Rough figures, taken from calculations and perturbed at random

| compound | space group | case | theory | remark | charge transition level (+1/0) below the conduction band minimum [eV] |
|---|---|---|---|---|---|
| β-Ga2O3 | C2/m | 1NN complex of the Be-on-Ga substitution with Mg substituting for Ga | approximate HSE06 | the host may rearrange around Be_Ga–Mg_Ga(+1) | 3.74 |